{"formula": "LaScO₃(100)/Tl(0001) interface", "xc": "ML-r²SCAN+rVV10 with HSE06 band edges", "φBn [eV]": 2.3}
{"formula": "Ir(001) on CaTiO3(001) (orthorhombic perovskite structure)", "xc": "ML-r²SCAN+rVV10 with HSE06 band edges", "φBn [eV]": 0.6}
{"formula": "Ir(001) on BaSO4(001) (baryte structure)", "xc": "ML-r²SCAN+rVV10 with HSE06 band edges", "φBn [eV]": 4.6}
{"formula": "TeO₂(101)/K(110) interface", "xc": "ML-r²SCAN+rVV10 with HSE06 band edges", "φBn [eV]": 0.9}
{"formula": "ZnWO₄(010)/Na(110) interface", "xc": "ML-r²SCAN+rVV10 with HSE06 band edges", "φBn [eV]": 0.2}
{"formula": "Ni(111) on LiYF4(112) (scheelite structure)", "xc": "ML-r²SCAN+rVV10 with HSE06 band edges", "φBn [eV]": 4.2}
{"formula": "TiAl(101) on Mg-ended KMgF3(001) (cubic perovskite structure)", "xc": "ML-r²SCAN+rVV10 with HSE06 band edges", "φBn [eV]": 3.6}
{"formula": "corundum-type In₂O₃(0001)/Mg(0001) interface", "xc": "ML-r²SCAN+rVV10 with HSE06 band edges", "φBn [eV]": -0.7}
{"formula": "SnO₂(100)/TiAl(101) interface", "xc": "ML-r²SCAN+rVV10 with HSE06 band edges", "φBn [eV]": -0.6}
{"formula": "CuAu(101) on BP(110) (zinc blende structure)", "xc": "ML-r²SCAN+rVV10 with HSE06 band edges", "φBn [eV]": 1.3}
{"formula": "PbF₂(111)/Cu(001) interface", "xc": "ML-r²SCAN+rVV10 with HSE06 band edges", "φBn [eV]": 2.2}
{"formula": "ZnO(101̄0)/Pd(001) interface", "xc": "ML-r²SCAN+rVV10 with HSE06 band edges", "φBn [eV]": 0.6}
{"formula": "MgO(001)/Ni(111) interface", "xc": "ML-r²SCAN+rVV10 with HSE06 band edges", "φBn [eV]": 3.5}
{"formula": "corundum-type In₂O₃(0001)/Co(0001) interface", "xc": "ML-r²SCAN+rVV10 with HSE06 band edges", "φBn [eV]": -0.3}
{"formula": "ZnTiO₃(0001)/Ti(0001) interface", "xc": "ML-r²SCAN+rVV10 with HSE06 band edges", "φBn [eV]": 0.7}
{"formula": "corundum-type In₂O₃(0001)/W(110) interface", "xc": "ML-r²SCAN+rVV10 with HSE06 band edges", "φBn [eV]": -0.7}
{"formula": "LaInO₃(010)/Mo(110) interface", "xc": "ML-r²SCAN+rVV10 with HSE06 band edges", "φBn [eV]": 1.1}
{"formula": "YVO₄(110)/NiAl(110) interface", "xc": "ML-r²SCAN+rVV10 with HSE06 band edges", "φBn [eV]": 0.3}
{"formula": "WO₃(010)/Pd(001) interface", "xc": "ML-r²SCAN+rVV10 with HSE06 band edges", "φBn [eV]": 0.1}
{"formula": "LaAlO₃(112̄0)/CuAu(101) interface", "xc": "ML-r²SCAN+rVV10 with HSE06 band edges", "φBn [eV]": 1.8}
{"formula": "LaAlO₃(101̄0)/Ir(001) interface", "xc": "ML-r²SCAN+rVV10 with HSE06 band edges", "φBn [eV]": 2.6}
{"formula": "KCl(001)/Ru(0001) interface", "xc": "ML-r²SCAN+rVV10 with HSE06 band edges", "φBn [eV]": 2.7}
{"formula": "NaCl(110)/Ag(001) interface", "xc": "ML-r²SCAN+rVV10 with HSE06 band edges", "φBn [eV]": 2.6}
{"formula": "HfGeO₄(001)/Nb(110) interface", "xc": "ML-r²SCAN+rVV10 with HSE06 band edges", "φBn [eV]": 1.8}
{"formula": "AlF₃(101̄0)/Os(0001) interface", "xc": "ML-r²SCAN+rVV10 with HSE06 band edges", "φBn [eV]": 3.0}
{"formula": "Rh(001) on Ca-ended CaZrO3(010) (orthorhombic perovskite structure)", "xc": "ML-r²SCAN+rVV10 with HSE06 band edges", "φBn [eV]": 2.3}
{"formula": "BaO(110)/Pt₃Sn(111) interface", "xc": "ML-r²SCAN+rVV10 with HSE06 band edges", "φBn [eV]": 1.2}
{"formula": "LiGaO₂(010)/Ni(001) interface", "xc": "ML-r²SCAN+rVV10 with HSE06 band edges", "φBn [eV]": 1.6}
{"formula": "Al(111) on LaInO3(010) (orthorhombic perovskite structure)", "xc": "ML-r²SCAN+rVV10 with HSE06 band edges", "φBn [eV]": 1.1}
{"formula": "YOF(0001)/CuZn(110) interface", "xc": "ML-r²SCAN+rVV10 with HSE06 band edges", "φBn [eV]": 3.2}
{"formula": "Pb(111) on MgWO4(010) (wolframite structure)", "xc": "ML-r²SCAN+rVV10 with HSE06 band edges", "φBn [eV]": 0.8}
{"formula": "BaO-terminated BaSnO₃(001)/Ir(111) interface", "xc": "ML-r²SCAN+rVV10 with HSE06 band edges", "φBn [eV]": 0.3}